Estimated by a model fitted to DFT

Q: What does estimated HSE06 give for Al replacing Si neighboring O replacing N in β-Si3N4?
A: The binding energy (positive if they attract) (Al_Si(-1) + O_N(-1) → Al_Si–O_N(-2)) is -0.38 eV.

Task: estimate the ML-predicted HSE06 result for Ge on Si's site next to P on Si's site in diamond cubic Si (Fd-3m).
Answer: binding energy (positive if they attract) (between neutral defects) -0.01 eV

Task: estimate the ML-estimated HSE06 result for As replacing P neighboring Be replacing Ga in zinc blende GaP (F-43m).
Answer: binding energy (positive if they attract) (As_P(0) + Be_Ga(-1) → As_P–Be_Ga(-1)) 0.09 eV

Q: What does surrogate r2SCAN give for Hf diffusing interstitially in θ-Al2O3 (C2/m) (neutral)?
A: The migration barrier is 1.11 eV.